Estimated by a model fitted to DFT

alpha-Ge, Te–Zn defect pair (Te(Ge)–Zn(Ge)) / ML-estimated HSE06 hybrid DFT / complex binding energy (energy released on pairing) for neutral defects: 2.95 eV